Surrogate-model predictions

chromium (110) on CuAl2-type ditantalum boride (101) by ML-predicted r2SCAN+rVV10 (remark: this method has passed no lab check, and failed one on pairs that react) => work of interfacial separation per unit area 4.33 J m-2
zinc (0001) on X1 oxyorthosilicate-type lanthanum oxyorthosilicate ($\bar{1}$01) by ML-predicted r2SCAN+rVV10 (remark: this method failed a lab check: a work of adhesion's change between two substrates) => work of interfacial separation per unit area 0.69 J m-2
hexagonal tantalum disilicide (10$\bar{1}$0)/tetragonal Zr$_{2}$Ni (211) junction by ML-predicted r2SCAN+rVV10 => interface separation energy 4.27 J m-2
orthorhombic gadolinium scandate (001)/tetragonal InGaP$_{2}$ (112) [zincblende (110)] junction by ML-predicted r2SCAN+rVV10 => interface separation energy 1.55 J m-2
cubic Cu$_{3}$Au (110)/tetragonal copper zinc germanium sulfide (110) junction by ML-predicted r2SCAN+rVV10 (remark: this method failed a lab check: work of separation) => interface separation energy 1.28 J m-2
P63/mmc Re(0001) on R-3c Zr3O(0001) by ML-predicted r2SCAN+rVV10 => interface separation energy 5.03 J m-2
hexagonal palladium silicide (0001)/cubic MgPd (110) junction by ML-predicted r2SCAN+rVV10 => interface separation energy 2.71 J m-2
I41/amd YSi2(001) on Pm-3m TaIr3(111) by ML-predicted r2SCAN+rVV10 => interface separation energy 3.96 J m-2
cubic LiTl (110)/tetragonal praseodymium oxychloride (001) junction by ML-predicted r2SCAN+rVV10 (remark: this method failed a lab check: work of separation) => interface separation energy 0.34 J m-2
Im-3m Nb(110) on P6/mmm ThNi2(10-11) by ML-predicted r2SCAN+rVV10 => interface separation energy 3.33 J m-2
Pm-3m YbIn(100) on R-3m Bi(0001) by ML-predicted r2SCAN+rVV10 => interface separation energy 1.24 J m-2
Fm-3m Ag(110) on Pm-3n V3Sb(110) by ML-predicted r2SCAN+rVV10 => interface separation energy 3.53 J m-2
cubic YZn (100)/cubic Sc$_{4}$C$_{3}$ (100) junction by ML-predicted r2SCAN+rVV10 (remark: this method failed a lab check: work of separation) => interface separation energy 2.38 J m-2
orthorhombic indium(I) iodide (001)/orthorhombic magnesium silicon nitride (120) junction by ML-predicted r2SCAN+rVV10 => interface separation energy 1 J m-2
P63/mmc Mg(10-10) on Cmcm ZrSi(010) by ML-predicted r2SCAN+rVV10 => interface separation energy 1.94 J m-2
cubic iron (100)/cubic yttrium platinum antimonide (110) junction by ML-predicted r2SCAN+rVV10 (remark: this method failed a lab check: work of separation) => interface separation energy 2.4 J m-2
tetragonal diplatinum silicide (100)/cubic thorium monoselenide (100) junction by ML-predicted r2SCAN+rVV10 => interface separation energy 2.5 J m-2
Fm-3m ZrB12(111) on Fd-3m YNi2(111) by ML-predicted r2SCAN+rVV10 => interface separation energy 5.24 J m-2
cubic silver (111)/orthorhombic SrSn (111) junction by ML-predicted r2SCAN+rVV10 => interface separation energy 1.38 J m-2
hexagonal Nb$_{3}$Se$_{4}$ (10$\bar{1}$0)/orthorhombic BaPd (010) junction by ML-predicted r2SCAN+rVV10 => interface separation energy 1.02 J m-2
tetragonal MnIr (112)/cubic aluminum arsenide (100) junction by ML-predicted r2SCAN+rVV10 (remark: this method failed a lab check: work of separation) => interface separation energy 2.63 J m-2
hexagonal Zr$_{3}$Al$_{3}$C$_{5}$ (0001)/tetragonal dimolybdenum nitride (100) junction by ML-predicted r2SCAN+rVV10 => interface separation energy 2.98 J m-2
cubic rhodium silicide (111)/cubic aluminum (111) junction by ML-predicted r2SCAN+rVV10 => interface separation energy 3.37 J m-2
hexagonal potassium antimonide (10$\bar{1}$0)/trigonal SrMg$_{2}$N$_{2}$ (0001) junction by ML-predicted r2SCAN+rVV10 => interface separation energy 0.38 J m-2
copper (001) on Ca-terminated orthorhombic perovskite-type calcium zirconate (010) by ML-predicted r2SCAN+rVV10 (remark: this method failed a lab check: a work of adhesion's change between two substrates) => work of interfacial separation per unit area 1.11 J m-2
orthorhombic scandium monosilicide (010)/tetragonal Cu$_{2}$HgGeS$_{4}$ (110) junction by ML-predicted r2SCAN+rVV10 (remark: this method failed a lab check: work of separation) => interface separation energy 1.92 J m-2
Ibam Ti6Ge5(110) on Pm-3m VRh3(110) by ML-predicted r2SCAN+rVV10 => interface separation energy 4.34 J m-2
cubic yttrium platinum antimonide (110)/trigonal selenium (10$\bar{1}$0) junction by ML-predicted r2SCAN+rVV10 => interface separation energy 1.24 J m-2
Pm-3n Nb3Sn(111) on F-43m GaP(111)B by ML-predicted r2SCAN+rVV10 (remark: this method failed a lab check: work of separation) => interface separation energy 3.1 J m-2
cubic iridium (100)/orthorhombic iridium monosilicide (011) junction by ML-predicted r2SCAN+rVV10 => interface separation energy 4.54 J m-2
hexagonal BaAg$_{5}$ (10$\bar{1}$0)/hexagonal holmium (10$\bar{1}$0) junction by ML-predicted r2SCAN+rVV10 => interface separation energy 2.35 J m-2
cubic RbHgF$_{3}$ (100)/hafnium oxide (001) [Pbca] junction by ML-predicted r2SCAN+rVV10 => interface separation energy 1.84 J m-2